A fitted model's guesses for possibly hypothetical materials (not simulated directly)

* Ca1 K1 O8 P2 Y1 in No. 172: ML-DFT (r2SCAN) (remark: without LO-TO splitting) top optical phonon 1156 cm⁻¹